Estimated by a model fitted to DFT

surrogate r2SCAN+rVV10 predicts that Ibam SiS2(110) on I4/mmm Ba2HfS4(001) has an interfacial work of separation of 0.2 J/m^2.

surrogate r2SCAN+rVV10 predicts that Rh(001)/MnP-type NiSi(011) (remark: this method has passed no lab check, and failed one on pairs that react) has an interfacial work of separation of 4.7 J/m^2.

surrogate r2SCAN+rVV10 predicts that L12 ThRh₃(111) with a hcp Tl(0001) overlayer has an interfacial work of separation of 2.2 J/m^2.

surrogate r2SCAN+rVV10 predicts that tetragonal HfO₂(001) with a FeB-type ZrGe(001) overlayer (remark: this method failed a lab check: work of separation) has an interfacial work of separation of 1.4 J/m^2.